{"formula": "ScHfNbO6", "sg": "P42nm", "case": "evaluated at temperature T = 300 K", "xc": "ML-r2SCAN meta-GGA", "lattice thermal conductivity [W/(m K)]": 7.2}
{"formula": "GdBiS3", "sg": "R3c", "xc": "ML-r2SCAN meta-GGA", "elastic constant (C12) [GPa]": 51}
{"formula": "AlCuPo2PbSe", "sg": "P1", "xc": "ML-HSE06 hybrid DFT", "predicted band gap with spin-orbit coupling [eV]": 0.42}
{"formula": "YNbAl", "sg": "Imma", "xc": "ML-r2SCAN meta-GGA", "reflectance (550 nm) [%]": 54.2}
{"formula": "Sc6U3Ag3Se17", "sg": "P4/mmm", "xc": "ML-r2SCAN meta-GGA", "predicted band gap with spin-orbit coupling [eV]": 0.13}
{"formula": "Mg7Ag2RuAu2", "sg": "I222", "xc": "ML-r2SCAN meta-GGA", "absorption of a small sphere in water (700 to 1350 nm) [μm²/μm³]": 4.29}
{"formula": "Hf3V2Ga6", "sg": "Pmmn", "xc": "ML-r2SCAN meta-GGA", "elastic constant (C33) [GPa]": 234}
{"formula": "Ca5Pd6", "sg": "Cmmm", "xc": "ML-r2SCAN meta-GGA", "Poisson ratio": 0.328}